Surrogate-model predictions

Compound & Functional & Remark & Result \\
\hline
film of Ba (110) on LaScO3 (100) (orthorhombic perovskite structure) & surrogate r²SCAN+rVV10 & this method failed a lab check: a work of adhesion's change between two substrates & interface separation energy 0.8 J/m² \\
Fe (100) (Im-3m)/FeSi (100) (P213) & surrogate r²SCAN+rVV10 & this method failed a lab check: work of separation & work of separation per unit area 4.1 J/m² \\
ScRh3 (111) (Pm-3m)/TiB2 (0001) (P6/mmm) & surrogate r²SCAN+rVV10 & - & work of separation per unit area 5.6 J/m² \\
Sc2Te3 (001) (Fddd)/KTbS2 (10-14) (R-3m) & surrogate r²SCAN+rVV10 & - & work of separation per unit area 0.5 J/m² \\